Surrogate-model predictions

4H-CSi in P63mc, In–Sn complex (In_C–Sn_Si) by estimated HSE06 hybrid DFT => binding energy of the complex (isolated defects minus complex) for (In_C-Sn_Si)^• formed from In_C^• + Sn_Si^× 0.16 eV
2H-MoS2, As–Ga complex (As_S–Ga_Mo) by ML-HSE06 hybrid DFT => binding energy of the complex (isolated defects minus complex) for (As_S-Ga_Mo)′ formed from As_S^× + Ga_Mo′ 0.52 eV
GaN, Ba–Ta complex (Ba_Ga–Ta_Ga) by surrogate HSE06 hybrid DFT => binding energy of the complex (isolated defects minus complex) for (Ba_Ga-Ta_Ga)^•• formed from Ba_Ga^× + Ta_Ga^•• 0.5 eV
AlN, C–Ge complex (C_Al–Ge_Al) by ML-predicted HSE06 hybrid DFT => binding energy of the complex (isolated defects minus complex) for (C_Al-Ge_Al)′′′′ formed from C_Al′′′ + Ge_Al′ 1.2 eV
2H-S2W in P63/mmc, Sc–W complex (Sc_W–W_i) by surrogate HSE06 hybrid DFT => binding energy of the complex (isolated defects minus complex) for neutral defects 3.86 eV
monoclinic Ga2O3, Lu–vacancy complex (Lu_Ga–V_O) by ML-estimated HSE06 hybrid DFT => binding energy of the complex (isolated defects minus complex) for Fermi energy at the conduction band edge -0.11 eV
AsGa, Al–Hf complex (Al_Ga–Hf_Ga) by surrogate HSE06 hybrid DFT => binding energy of the complex (isolated defects minus complex) for neutral defects -0.01 eV
GaSb, Br–Se complex (Br_Sb–Se_Sb) by ML-HSE06 hybrid DFT => binding energy of the complex (isolated defects minus complex) for Fermi energy at mid-gap 0.13 eV
GaP, S–Se complex (S_P–Se_P) by ML-HSE06 hybrid DFT => binding energy of the complex (isolated defects minus complex) for (S_P-Se_P)^× formed from S_P^• + Se_P^• + 2 e⁻ -0.23 eV
A-La2O3, Br–H complex (Br_O–H_i) by surrogate HSE06 hybrid DFT => binding energy of the complex (isolated defects minus complex) for (Br_O-H_i)^•••• formed from Br_O^••• + H_i^• -0.21 eV
Ge, S–O complex (S_Ge–O_i) by ML-estimated HSE06 hybrid DFT => binding energy of the complex (isolated defects minus complex) for Fermi energy at the conduction band edge 0.62 eV
rutile GeO2 in P42/mnm, N–S complex (N_O–S_O) by ML-predicted HSE06 hybrid DFT => binding energy of the complex (isolated defects minus complex) for (N_O-S_O)^••••• formed from N_O^••• + S_O^•• 1.74 eV
bixbyite In2O3 in Ia-3, Ca on In's site next to a vacancy of In by estimated HSE06 hybrid DFT => binding energy of the complex (isolated defects minus complex) for Fermi energy at mid-gap 0.73 eV
monoclinic HfO2 in P21/c, Cd–Si complex (Cd_Hf–Si_O) by surrogate HSE06 hybrid DFT => binding energy of the complex (isolated defects minus complex) for (Cd_Hf-Si_O)′′′′ formed from Cd_Hf′′ + Si_O′′ -0.4 eV
CuAu-type As2GaIn, N–Si complex (N_As–Si_In), alloy in an ordered configuration by ML-estimated HSE06 hybrid DFT => binding energy of the complex (isolated defects minus complex) for (N_As-Si_In)′ formed from N_As^× + Si_In^• + 2 e⁻ -0.1 eV
theta-Al2O3, Cl–F complex (Cl_O–F_O) by ML-HSE06 hybrid DFT => binding energy of the complex (isolated defects minus complex) for Fermi energy at the valence band edge -0.28 eV
cubic diamond (C), Sn–N complex (Sn_C–N_i) by ML-HSE06 hybrid DFT => binding energy of the complex (isolated defects minus complex) for Fermi energy at the conduction band edge 0.69 eV
HfO4Zr in Pc, Be–Re complex (Be_Zr–Re_Zr), alloy in an ordered configuration by ML-HSE06 hybrid DFT => binding energy of the complex (isolated defects minus complex) for (Be_Zr-Re_Zr)^•••• formed from Be_Zr^• + Re_Zr^••• 0.11 eV
m-O2Zr, Ba–Sn complex (Ba_Zr–Sn_Zr) by ML-estimated HSE06 hybrid DFT => binding energy of the complex (isolated defects minus complex) for Fermi energy at mid-gap 0.38 eV
tetragonal rutile O2Sn, Hf–Mg complex (Hf_Sn–Mg_Sn) by ML-HSE06 hybrid DFT => binding energy of the complex (isolated defects minus complex) for (Hf_Sn-Mg_Sn)^× formed from Hf_Sn^× + Mg_Sn^× 0.53 eV
anatase TiO2 in I41/amd, Li on Ti's site next to interstitial C by ML-estimated HSE06 hybrid DFT => binding energy of the complex (isolated defects minus complex) for (Li_Ti-C_i)^• formed from Li_Ti′′′ + C_i^•••• 2.52 eV
Si, Te–K complex (Te_Si–K_i) by estimated HSE06 hybrid DFT => binding energy of the complex (isolated defects minus complex) for (Te_Si-K_i)^• formed from Te_Si^× + K_i^• 0.41 eV
cubic BN, Sr–B complex (Sr_B–B_i) by surrogate HSE06 hybrid DFT => binding energy of the complex (isolated defects minus complex) for (Sr_B-B_i)^• formed from Sr_B^× + B_i^• 1.42 eV
InP, Cl–Zn complex (Cl_P–Zn_In) by ML-estimated HSE06 hybrid DFT => binding energy of the complex (isolated defects minus complex) for Fermi energy at the valence band edge 0.95 eV